Approximate values: calculated results with some random noise added.

System: Zn substituting for Al, Ga or In at the In0.5Al0.5P/In0.5Ga0.5P(001) interface (areal density 0.78 × 10¹⁴ cm⁻²); functional: approximate r2SCAN; segregation energy from bulk In0.5Ga0.5P: about 0.03 eV.
If approximate r2SCAN is used for the Al-for-Ga or Al-for-In substitution at the heterointerface of In0.25Ga0.75N on (0001)-oriented GaN (areal density 2.85 × 10¹⁴ cm⁻²), the resulting ΔE vs. main interface site (replacing Ga, GaN atomic layer 5) is 0.08 eV.
The approximate r2SCAN result for the diffusional activation energy of diffusion of the Sn_Au-v_Au complex in fcc Au (Fm-3m, No. 225) is 0.26 eV.
System: a substitutional aluminum dopant paired with a substitutional tin dopant in Ge-I; functional: approximate HSE06; E_bind (neutral defects, positive means attraction): -0.63 eV.
With approximate r2SCAN, the highest TS energy among impurity hops for diffusion of the Si_Ga-v_Ga complex in zinc-blende GaSb (F-43m, No. 216, 2- charge state) is 1.7 eV.
For rhombohedral Sb2TeSe2(0001) covered by cubic Sc3InN(111) (remark: this method failed a lab check: work of separation), approximate r2SCAN+rVV10 gives the ideal work of separation (W_sep) as 0.94 J/m2.
Result for diffusion of the Hf_Ga-v_Ga complex in zinc-blende GaSb (F-43m, No. 216, 2- charge state) (remark: At the lowest form or the saddle a carrier is only weakly bound, and spreads over much of the supercell), approximate r2SCAN level, highest TS energy among impurity hops: 0.90 eV.
The approximate r2SCAN (VASP, relaxed) prediction for the segregation energy ΔE_seg vs. bulk of an amorphous Ti0.50Si0.50 contact on Si (sample 28) with Se in place of the Si atom at site 11 in the film (adjacent to 7 Ti and 2 Si) is about -1.06 eV.
Note on a vertical MoSeS/HfSe2 heterostructure of monolayers (remark: this method failed a lab check: barrier for holes): valence-band edge of HfSe2 above that of MoSeS with approximate r2SCAN+rVV10 with HSE06 band edges is about 0.0 eV.
For a film of AuCu on β-Ga2O3(100) (remark: this method failed its lab check), we find the approximate r2SCAN with HSE06 band edges n-type Schottky barrier to be about 1.16 eV.
The approximate HSE06 number for the E_bind (neutral defects, positive means attraction) of aluminum substituting for gallium paired with calcium substituting for gallium in beta-Ga2O3 (C2/m, No. 12) is about 0.03 eV.
At the approximate r2SCAN+rVV10 with HSE06 band edges level, the conduction-band edge of SnS2 above that of MoTe2 for a vertical SnS2/MoTe2 heterostructure of monolayers (remark: unreliable, as it has next to no gap) is -1.01 eV.
Based on approximate r2SCAN, the minimum computed energy of the pair at 5.37 Å relative to the pair at its shortest separation (total charge -2) for hafnium substituting for aluminum paired with a missing aluminum atom in rhombohedral perovskite LaAlO3 is estimated at about -0.40 eV.
